Surrogate-model predictions

Mo occupying one Ga site paired with a vacancy on the O sublattice at nearest-neighbour distance in β-Ga2O3 was studied in surrogate HSE06, where its charge-conserving binding energy for Mo_Ga(+3) + v_O(+2) → Mo_Ga–v_O(+5) equals -1.85 eV.
Within surrogate HSE06, mobile interstitial C in charge state 0 in HfO2 (Pca21) (polar orthorhombic) is found to have a hopping barrier for long-range diffusion of 1.42 eV.